Estimates for ideal, clean interfaces

α-SrTa$_2$O$_6$(100)/orthorhombic calcium titanate (100) interface; ML-estimated r2SCAN+rVV10; W$_{sep}$ 2.55 J/m²
cubic YZn(100)/cubic Laves phase PrPt$_2$(100) interface; ML-estimated r2SCAN+rVV10; W$_{sep}$ 3.4 J/m²
rhombohedral diyttrium carbide (0001)/tetragonal NbPd$_3$(101) interface; ML-estimated r2SCAN+rVV10; W$_{sep}$ 3.19 J/m²
R3c LiTaO3(11-20) on C2/m In2Si2O7(010); ML-estimated r2SCAN+rVV10; W$_{sep}$ 1.42 J/m²
lanthanum(111)–hafnium oxide ($\bar{1}$11) (baddeleyite type) interface; ML-estimated r2SCAN+rVV10 (remark: this method failed a lab check: a work of adhesion's change between two substrates); W$_{sep}$ 1.6 J/m²
cubic barium sulfide (100)/trigonal calcium magnesium nitride (0001) interface; ML-estimated r2SCAN+rVV10; W$_{sep}$ 0.57 J/m²
cubic iridium(111)/hexagonal chromium aluminum carbide (0001) interface; ML-estimated r2SCAN+rVV10; W$_{sep}$ 6.2 J/m²
hafnium oxide (011) [Pbca]/trigonal CaZn$_2$As$_2$(0001) interface; ML-estimated r2SCAN+rVV10; W$_{sep}$ 0.94 J/m²
gold(001)–anti-anatase-type dimolybdenum nitride (001) interface; ML-estimated r2SCAN+rVV10 (remark: this method has passed no lab check, and failed one on pairs that react); W$_{sep}$ 2.74 J/m²
1T'-MoTe$_2$(001)/rhombohedral RbHoO$_2$(10$\bar{1}$1) interface; ML-estimated r2SCAN+rVV10 (remark: this method failed a lab check: work of separation); W$_{sep}$ 0.36 J/m²
Pnma IrGe(011) on P4/nmm ZrS(001); ML-estimated r2SCAN+rVV10; W$_{sep}$ 0.85 J/m²
rhombohedral B$_{13}$C$_2$(0001)/P-AuBr(001) interface; ML-estimated r2SCAN+rVV10 (remark: this method failed a lab check: work of separation); W$_{sep}$ 0.49 J/m²
cubic LaPd$_3$(100)/cubic copper(I) iodide (100) interface; ML-estimated r2SCAN+rVV10 (remark: this method failed a lab check: work of separation); W$_{sep}$ 1.5 J/m²
anti-ThCr2Si2-type Gd$_2$BiO$_2$(001)/cubic thallium bromide (110) interface; ML-estimated r2SCAN+rVV10 (remark: this method failed a lab check: work of separation); W$_{sep}$ 1.58 J/m²
P63/mmc La(0001) on P4/mbm Mo3B2(110); ML-estimated r2SCAN+rVV10; W$_{sep}$ 3.39 J/m²
bcc tantalum(110)/cubic tetrairon nitride (100) interface; ML-estimated r2SCAN+rVV10; W$_{sep}$ 5.3 J/m²
tetragonal zirconium monosulfide (001)/cubic sodium chloride (100) interface; ML-estimated r2SCAN+rVV10 (remark: this method failed a lab check: work of separation); W$_{sep}$ 0.27 J/m²
cubic gallium antimonide (100)/orthorhombic potassium aurate (010) interface; ML-estimated r2SCAN+rVV10; W$_{sep}$ 0.53 J/m²
bcc tungsten(100)/B2 HoRh(100) interface; ML-estimated r2SCAN+rVV10; W$_{sep}$ 5 J/m²
Fm-3m KI(100) on Pm-3m RbHgF3(100); ML-estimated r2SCAN+rVV10; W$_{sep}$ 0.71 J/m²
P4/mmm BaNb4O6(001) on Im-3m Na(110); ML-estimated r2SCAN+rVV10; W$_{sep}$ 1.16 J/m²
Pm-3m SrTl(100) on F-43m SiC(110); ML-estimated r2SCAN+rVV10 (remark: this method failed a lab check: work of separation); W$_{sep}$ 1.85 J/m²
1T-PdTe$_2$(0001)/rhombohedral Ti$_8$C$_5$(0001) interface; ML-estimated r2SCAN+rVV10; W$_{sep}$ 3.11 J/m²
orthorhombic iron diselenide (001)/trigonal CaMg$_2$Sb$_2$(10$\bar{1}$1) interface; ML-estimated r2SCAN+rVV10; W$_{sep}$ 0.73 J/m²